Estimates for ideal, clean interfaces

Within surrogate r²SCAN+rVV10, TiW(100) [bcc (100)] on cubic CdSe(100) (remark: this method failed a lab check: work of separation) is found to have a work of interfacial separation of 2.52 J/m². P4/mmm NbRu(101) on Pnma CaSnO3(010) was studied in surrogate r²SCAN+rVV10 (remark: this method failed a lab check: work of separation), where its work of interfacial separation equals 3.35 J/m².